Estimates for ideal, clean interfaces

When Fm-3m VN(100) on Fm-3m BaSe(100) is calculated with estimated r²SCAN+rVV10 (remark: this method failed a lab check: work of separation), the work of separation is 0.7 J m-2.

When a film of Ti(0001) on 4H-structured SiC(11−20) is calculated with estimated r²SCAN+rVV10 (remark: this method failed its lab check), the work of separation is 4.4 J m-2.